Estimated by a model fitted to DFT

We ran ML-estimated r2SCAN+rVV10 on Immm V3B4(001) on Fm-3m Rh(111) and found that its work of separation per unit area is 5.5 J/m2.
When neodymium monoselenide (100) on a Ba2ZrO4(001) substrate is calculated with ML-estimated r2SCAN+rVV10 (remark: this method failed a lab check: work of separation), the work of separation per unit area is 1.3 J/m2.
We ran ML-estimated r2SCAN+rVV10 on P4/mmm MnPd(110) on R-3m Pt2Te3(0001) and found that its work of separation per unit area is 1.4 J/m2.
We ran ML-estimated r2SCAN+rVV10 on calcium hexaboride-type lanthanum hexaboride (111) with a tungsten(110) overlayer (remark: this method has passed no lab check, and failed one on pairs that react) and found that its interface separation energy is 3.4 J/m2.